Surrogate-model predictions:

| formula | symmetry | theory | remark | result |
|---|---|---|---|---|
| Ba4TeSeI2 | P2/m, #10 | ML-DFT-HSE06 | - | estimated VBM–CBM gap 0.00 eV |
| ThCu2B2 | Cmmm, #65 | ML-DFT-r2SCAN | - | estimated VBM–CBM gap 0.00 eV |
| Y3AuGeSe7 | P63, #173 | ML-r2SCAN+rVV10 | without LO-TO splitting | highest phonon wavenumber at q = 0 (without LO–TO splitting) 300 cm^-1 |
| HfTiNi6 | P63/mmc | ML-DFT-r2SCAN | - | modulus of rigidity (G) 102 GPa |
| GdZnGaGe(0001) slab | P-3m1, #164 | ML-DFT-r2SCAN | - | electron work function 4.28 eV |
| Ba3In gate on Al2O3, interfacial oxygen 7 nm⁻² | - | ML-DFT-r2SCAN | a learned potential made the glass | unrelaxed interfacial separation energy per unit area 2.41 J/m² |
| Ho5In2Pb2 | Cmce | ML-DFT-r2SCAN | - | plasma energy ħω_p 1.79 eV |
| amorphous SiO2/HfO2 gate stack with 50% Sm–50% Lu oxide dipole layer | - | ML-DFT-r2SCAN | a learned potential made the glass; this method failed a lab check; the HfO2 is largely crystalline | ΔV_th -0.369 V |
| Co(0001) (P63/mmc) on a Mg(10-11) (P63/mmc) substrate | - | ML-r2SCAN+rVV10 | this method failed a lab check | work of separation 2.71 J/m² |
| ScNiPdSi3 | I4/mmm, #139 | ML-DFT-r2SCAN | - | plasma energy ħω_p 3.63 eV |
| Mg2GaSbN4 | I-42m, #121 | ML-DFT-r2SCAN | - | m_e* 0.203 m_e |
| single-layer BiOCl on a graphite electrode | - | ML-r2SCAN+rVV10 | - | unrelaxed separation energy per unit area 0.25 J/m² |